Rough figures, taken from calculations and perturbed at random

Crystal, Symmetry, Case, Method, Remark, Transition level above valence band (-1/-2) [eV]
ordered Hf0.5Zr0.5O2, "Pc, monoclinic", "tungsten–fluorine complex (W_Hf–F_O), an ordered alloy", approximate DFT-HSE06, some electrons of F_O–W_Hf(-2) may be the host's own, 5.12